Estimated by a model fitted to DFT

Formula & Symmetry & Case & Functional & Result \\
\hline
monoclinic HfO2 & P21/c & interstitial N next to interstitial N & surrogate HSE06 & binding energy (positive if they attract) (between neutral defects) 1.87 eV \\
zinc-blende boron monoarsenide & - & copper substitutional on boron complexed with a fluorine substitutional on arsenic & ML-HSE06 & binding energy (positive if they attract) (Fermi level at the valence band's top) 1.98 eV \\
bromellite (beryllia) & - & rhenium substitutional on beryllium complexed with a vacant oxygen site & ML-HSE06 & binding energy (positive if they attract) (between neutral defects) 2.95 eV \\
Cu$_{2}$O (dicopper oxide) & Pn$\bar{3}$m & vacant copper site complexed with an interstitial vanadium atom & ML-predicted HSE06 & binding energy (positive if they attract) (v_Cu(-1) + vanadium_i(+2) → v_Cu–vanadium_i(+1)) 2.87 eV \\
HfZrO$_{4}$ (hafnium zirconate) & Pc & iron substitutional on zirconium complexed with a vacant zirconium site, ordered alloy & ML-predicted HSE06 & binding energy (positive if they attract) (Fe_Zr(0) + v_Zr(0) → Fe_Zr–v_Zr(0)) 0.51 eV \\
Ge (germanium) & - & interstitial lithium atom complexed with an interstitial lithium atom & ML-predicted HSE06 & binding energy (positive if they attract) (Li_i(+1) + Li_i(+1) + 2 e⁻ → Li_i–Li_i(0)) 0 eV \\
wurtzite GaN & P63mc & Fe on Ga's site next to Hf on Ga's site & estimated HSE06 & binding energy (positive if they attract) (Fe_Ga(-1) + Hf_Ga(+1) → Fe_Ga–Hf_Ga(0)) 0.7 eV \\
rutile germanium oxide & P4$_{2}$/mnm & fluorine substitutional on oxygen complexed with a magnesium substitutional on germanium & estimated HSE06 & binding energy (positive if they attract) (F_O(+1) + Mg_Ge(0) → F_O–Mg_Ge(+1)) 0.89 eV \\
Si$_{2}$N$_{2}$O (disilicon dinitride oxide) & Cmc2$_{1}$ & tungsten substitutional on silicon complexed with an interstitial chromium atom & ML-HSE06 & binding energy (positive if they attract) (W_Si(0) + Cr_i(0) → W_Si–Cr_i(0)) 1.14 eV \\
3C-carborundum & F$\bar{4}$3m & chlorine substitutional on carbon complexed with an interstitial nickel atom & ML-estimated HSE06 & binding energy (positive if they attract) (Cl_C(+2) + Ni_i(0) → Cl_C–Ni_i(+2)) 0.31 eV \\
CuAu-I ordered InGaAs2 & P-4m2 & Fe on Ga's site next to Sc on In's site, an ordered alloy & ML-estimated HSE06 & binding energy (positive if they attract) (Fe_Ga(0) + Sc_In(0) → Fe_Ga–Sc_In(0)) 0.05 eV \\
2H-MoS2 & P63/mmc & Cu on Mo's site next to Nb on Mo's site & ML-estimated HSE06 & binding energy (positive if they attract) (Cu_Mo(-2) + Nb_Mo(-1) → Cu_Mo–Nb_Mo(-3)) -0.72 eV \\
rhombohedral lanthanum aluminum oxide & R$\bar{3}$c & gallium substitutional on lanthanum complexed with a rhenium substitutional on lanthanum & surrogate HSE06 & binding energy (positive if they attract) (Ga_La(0) + Re_La(0) → Ga_La–Re_La(0)) 0.39 eV \\
diamond cubic Si & Fd-3m & Ga on Si's site next to interstitial N & estimated HSE06 & binding energy (positive if they attract) (Fermi level at the conduction band's bottom) 0 eV \\
2H-WS2 & P63/mmc & vacancy of S next to interstitial O & ML-predicted HSE06 & binding energy (positive if they attract) (Fermi level at the valence band's top) 1.51 eV \\
AlN (aluminium nitride) & - & rhenium substitutional on aluminum complexed with a titanium substitutional on aluminum & ML-estimated HSE06 & binding energy (positive if they attract) (between neutral defects) 0.6 eV \\
diamond (carbon) & - & boron on a lattice site complexed with an interstitial vanadium atom & surrogate HSE06 & binding energy (positive if they attract) (between neutral defects) 5.25 eV \\
InGaZnO$_{4}$ (indium gallium zinc oxide) & P2/m & beryllium substitutional on gallium complexed with a titanium substitutional on zinc, ordered alloy & surrogate HSE06 & binding energy (positive if they attract) (Fermi level at the conduction band's bottom) 0.85 eV \\
beta-trisilicon tetranitride & - & iron substitutional on silicon complexed with a phosphorus substitutional on nitrogen & ML-predicted HSE06 & binding energy (positive if they attract) (Fe_Si(0) + P_N(0) → Fe_Si–P_N(0)) 1.64 eV \\
GaAs (gallium(III) arsenide) & - & silicon substitutional on gallium complexed with an interstitial nickel atom & ML-HSE06 & binding energy (positive if they attract) (between neutral defects) 0.1 eV \\
zinc-blende AlAs & F-43m & C on Al's site next to Na on Al's site & surrogate HSE06 & binding energy (positive if they attract) (C_Al(+1) + Na_Al(-1) → C_Al–Na_Al(0)) 1.06 eV \\
corundum (aluminium oxide) & - & iodine substitutional on oxygen complexed with an interstitial hydrogen atom & ML-estimated HSE06 & binding energy (positive if they attract) (I_O(+1) + H_i(+1) → I_O–H_i(+2)) 0.22 eV \\
sphalerite (zinc(II) sulfide) & - & aluminum substitutional on zinc complexed with a titanium substitutional on zinc & ML-estimated HSE06 & binding energy (positive if they attract) (Al_Zn(+1) + Ti_Zn(+1) → Al_Zn–Ti_Zn(+2)) -0.33 eV \\
2H-tungsten(IV) selenide & P6$_{3}$/mmc & barium substitutional on tungsten complexed with an interstitial cobalt atom & ML-HSE06 & binding energy (positive if they attract) (Ba_W(-2) + Co_i(0) → Ba_W–Co_i(-2)) 1.02 eV \\
InP (indium(III) phosphide) & - & beryllium substitutional on indium complexed with a carbon substitutional on phosphorus & estimated HSE06 & binding energy (positive if they attract) (Be_In(-1) + C_P(-1) + 4 h⁺ → Be_In–C_P(+2)) 0.4 eV \\
ZnTe & F-43m & Sb on Zn's site next to Si on Zn's site & ML-estimated HSE06 & binding energy (positive if they attract) (Sb_Zn(+1) + Si_Zn(0) → Sb_Zn–Si_Zn(+1)) 0.68 eV \\
zinc-blende GeSi & - & carbon substitutional on silicon complexed with a magnesium substitutional on silicon, ordered alloy & surrogate HSE06 & binding energy (positive if they attract) (C_Si(0) + Mg_Si(-1) → C_Si–Mg_Si(-1)) 0.33 eV \\
C-type yttrium(III) oxide & - & gallium substitutional on oxygen complexed with a silicon substitutional on oxygen & ML-HSE06 & binding energy (positive if they attract) (Ga_O(0) + Si_O(0) → Ga_O–Si_O(0)) 2.46 eV \\
rutile stannic oxide & - & gallium substitutional on tin complexed with a magnesium substitutional on tin & ML-predicted HSE06 & binding energy (positive if they attract) (Ga_Sn(-1) + Mg_Sn(-2) → Ga_Sn–Mg_Sn(-3)) -0.73 eV \\
cubic Sc2O3 & Ia-3 & Ga on Sc's site next to Sc on O's site & ML-estimated HSE06 & binding energy (positive if they attract) (Ga_Sc(0) + Sc_O(+5) → Ga_Sc–Sc_O(+5)) 1.36 eV \\
hexagonal lanthanum(III) oxide & - & carbon substitutional on lanthanum complexed with an interstitial lithium atom & surrogate HSE06 & binding energy (positive if they attract) (C_La(-5) + Li_i(0) → C_La–Li_i(-5)) 1.82 eV \\
quartz (silicon dioxide) & P3$_{2}$21 & gallium substitutional on oxygen complexed with a phosphorus substitutional on silicon & surrogate HSE06 & binding energy (positive if they attract) (Ga_O(0) + P_Si(+1) → Ga_O–P_Si(+1)) 1.35 eV \\